Predictions of a model fitted to DFT for possibly hypothetical materials (not first-principles results):

With ML-r2SCAN+rVV10, we obtain for 1L-MoSi2N4 in contact with TaC(100) an unrelaxed separation energy per unit area of 0.5 J/m². With ML-HSE06 with spin–orbit coupling, we obtain for In0.5Ga0.5As/Zn0.4375Cd0.1875Mg0.375S on GaAs(001) (remark: this method failed a lab check) a barrier height for electrons going from In0.5Ga0.5As to Zn0.4375Cd0.1875Mg0.375S of 0.6 eV. With ML-DFT (r2SCAN), we obtain for Ti6TeV2 (P-31m) a bulk resistivity at room temperature of 176 uOhm cm. With ML-r2SCAN+rVV10 with HSE06 band edges, we obtain for the Pd(001)/SnO2(100) interface an electron Schottky barrier of 0.0 eV.